BeSiAsP (Cc), temperature: 300
functional: ML-r²SCAN
mean κ_lat at room temperature with no phonon–isotope scattering (r2SCAN phonon BTE): 86 W m⁻¹ K⁻¹

Os2NaCsO8 (P-3m1)
functional: ML-r²SCAN
mean κ_lat at room temperature with no phonon–isotope scattering (r2SCAN phonon BTE): 0.78 W m⁻¹ K⁻¹

Ca3C3Se (R-3m), at 300 K
functional: ML-r²SCAN
isotope-pure lattice thermal conductivity (LTC): 3.5 W m⁻¹ K⁻¹

AlBiSr2O6 (P2_1/c), temperature: 300 K
functional: ML-r²SCAN
isotope-pure lattice thermal conductivity (LTC): 3.3 W m⁻¹ K⁻¹